Calculated results with some random noise added

approximate HSE06 run on sapphire (alumina), pair made of a nitrogen dopant on an oxygen site and a gallium dopant on an aluminum site finished: transition level below conduction band (+2/+1) = 7.49 eV